Cu7Fe12Mg2 (P1) by ML-r2SCAN -> interband contribution to ε2 at 0.75 eV 54
CdLaNi (Pnma) by ML-r2SCAN -> interband contribution to ε2 at 0.75 eV 46
Mn4Pt12B (Im-3m) by ML-r2SCAN -> interband contribution to ε2 at 0.75 eV 47
Er6MoP22Pt36 (P-6) by ML-r2SCAN -> interband contribution to ε2 at 0.75 eV 39
Fe4Mg2Mo2V3Zr (Cmcm) by ML-r2SCAN -> interband contribution to ε2 at 0.75 eV 58
Ba2Ga2Si3 (Cmcm) by ML-r2SCAN -> interband contribution to ε2 at 0.75 eV 39
Mg3AlGa (P21/m) by ML-r2SCAN -> interband contribution to ε2 at 0.75 eV 99
Ti3TaCr4 (P4/mmm) by ML-r2SCAN -> interband contribution to ε2 at 0.75 eV 32
Cr5B (Pmmn) by ML-r2SCAN -> interband contribution to ε2 at 0.75 eV 30
AgAl2CaIn2Mg7 (Cm) by ML-r2SCAN -> interband contribution to ε2 at 0.75 eV 71
Li5ScTiCuAg6 (P-1) by ML-r2SCAN -> interband contribution to ε2 at 0.75 eV 57
Al3Nb12Pt (Pmmm) by ML-r2SCAN -> interband contribution to ε2 at 0.75 eV 75
Pd3Sb (Fm-3m) by ML-r2SCAN -> interband contribution to ε2 at 0.75 eV 18
ScRh3Sn2 (P63/mmc) by ML-r2SCAN -> interband contribution to ε2 at 0.75 eV 32
lanthanum disulfide (P4/nmm) by ML-r2SCAN -> interband contribution to ε2 at 0.75 eV 0.51
Au2Ca3Rh7 (R-3m) by ML-r2SCAN -> interband contribution to ε2 at 0.75 eV 68